At the ML-r²SCAN level, the scandium hafnium nitride Sc2HfN3 in R3m, rhombohedral shows an ε2 at 3 eV excluding the intraband (Drude) term of 1.9.
According to ML-r²SCAN, Al5Zn2Ga4Cu5 in P4mm has an ε2 at 3 eV excluding the intraband (Drude) term of 15.
At the ML-r²SCAN level, the Y-In compound YIn7 in P-6m2, hexagonal shows an ε2 at 3 eV excluding the intraband (Drude) term of 9.
According to ML-r²SCAN, the Y-Ba-Pt-In compound YBa2Pt2In3 in Amm2, orthorhombic has an ε2 at 3 eV excluding the intraband (Drude) term of 10.